Mg2ZrNb3N6 (C2/m) by ML-r²SCAN → plasma frequency along the direction where it is highest 4.7 eV
La2ZnGa3 (P1, #1) by ML-r²SCAN → plasma frequency along the direction where it is highest 2.9 eV
Ir4Pt3Cu (C2/m, #12) by ML-r²SCAN → plasma frequency along the direction where it is highest 5.3 eV
Hf3TiSi3Ge6Bi (I41/amd, #141) by ML-r²SCAN → plasma frequency along the direction where it is highest 4.0 eV
FeNi6Pt (P4/mmm, #123) by ML-r²SCAN → plasma frequency along the direction where it is highest 6.2 eV
CuZn4Al7 (P-3m1) by ML-r²SCAN → plasma frequency along the direction where it is highest 9.4 eV
NbPt3 (Pmm2, #25) by ML-r²SCAN → plasma frequency along the direction where it is highest 5.7 eV
ZnCrGa9Sn (P4/mmm, #123) by ML-r²SCAN → plasma frequency along the direction where it is highest 6.5 eV
Ba2Ca2In5Ga6Au7 (C222) by ML-r²SCAN → plasma frequency along the direction where it is highest 4.9 eV
Dy2Ni2Sn (P-6, #174) by ML-r²SCAN → plasma frequency along the direction where it is highest 4.8 eV
Mg8FeCo3Cu6 (Fmm2, #42) by ML-r²SCAN → plasma frequency along the direction where it is highest 4.4 eV
TiNi14Al (I4mm) by ML-r²SCAN → plasma frequency along the direction where it is highest 3.5 eV